Formula & Method & Remark & W_sep [J m-2] \\
\hline
tetragonal Nb5Si3(100) on VC(100) [Fm-3m] & ML-r2SCAN+rVV10 & this method failed a lab check & 3.11 \\
trigonal Sc2C(0001) on orthorhombic Ca3Ti2O7(100) & ML-r2SCAN+rVV10 & this method failed a lab check & 1.84 \\
cubic Cu3NbSe4(110) on cubic FeS2(100) & ML-r2SCAN+rVV10 & this method failed a lab check & 0.87 \\
cubic Ba3SnO(110) on tetragonal CuInS2(110) & ML-r2SCAN+rVV10 & this method failed a lab check & 1.29 \\
tetragonal MgF2(100) on orthorhombic BaZnF4(010) & ML-r2SCAN+rVV10 & this method failed a lab check & 0.56 \\
P4/mmm MnIr(112) on P63mc CdS(11-20) & ML-r2SCAN+rVV10 & this method failed a lab check & 1.89 \\
P4/nmm HfSiS(001) on P63/mcm Y5Ge3(0001) & ML-r2SCAN+rVV10 & this method failed a lab check & 1.74 \\
I4/mcm CuAl2(110) on Pmn21 Cu2CdSiS4(110) & ML-r2SCAN+rVV10 & this method failed a lab check & 0.86 \\
cubic Nb(110) on orthorhombic Zn2SnO4(100) [spinel (110)], fit 2 & ML-r2SCAN+rVV10 & this method failed a lab check & 3.26 \\
rhombohedral Y2C(0001) on monoclinic AlGa3N4(010) [wurtzite (11-20)] & ML-r2SCAN+rVV10 & this method failed a lab check & 2.52 \\
orthorhombic SiB3(010) on monoclinic MnPS3(001) & ML-r2SCAN+rVV10 & this method failed a lab check & 0.57 \\
cubic LaS(100) on cubic PrMg(100) & ML-r2SCAN+rVV10 & this method failed a lab check & 1.13 \\
tetragonal TiAlN2(110) [rock salt (100)] on cubic PdSb2(111) & ML-r2SCAN+rVV10 & this method failed a lab check & 1.57 \\
cubic SrTl(110) on cubic La2Zr2O7(110) & ML-r2SCAN+rVV10 & this method failed a lab check & 0.77 \\
Pnma Na2S5(110) on R-3m SrCN2(01-12) & ML-r2SCAN+rVV10 & this method failed a lab check & 0.35 \\
P63/mcm Y5Ge3(0001) on P-3m1 Ge2As2Te5(0001) & ML-r2SCAN+rVV10 & this method failed a lab check & 2.19 \\